# Values estimated by a neural network for known or invented materials

Compound; Symmetry; Case; Method; Remark; Result
film of cubic BaTe(100) on monoclinic As2Te3(201); -; -; ML-r²SCAN+rVV10 with HSE06 band edges; -; band offset VBM(BaTe) − VBM(As2Te3) 0.15 eV
UCo3; R-3m, No. 166; -; ML-r²SCAN; -; estimated electronic band gap 0.00 eV
ZnMnF4; Cc, No. 9; -; ML-HSE; -; optical dielectric constant 2.24
Pb2Te2Se; Cmc21, No. 36; -; ML-r²SCAN+rVV10; -; E_f -0.31 eV per atom
NaZn18W17N36; P-6m2, No. 187; -; ML-r²SCAN; -; bulk modulus K 258 GPa
C11H11AgN2O3S; P-1, No. 2; (0 1 -1) surface, from the bulk band edges; ML-HSE; -; ionization potential (IP) 6.06 eV
Li2CaGeO4; P3121, No. 152; -; ML-r²SCAN; -; bulk modulus K 93 GPa
Cs3Zn2F7; I4/mmm; S on F's site; ML-HSE; further charges may be stable; charge-state transition level (0/+) referenced to the VBM 1.88 eV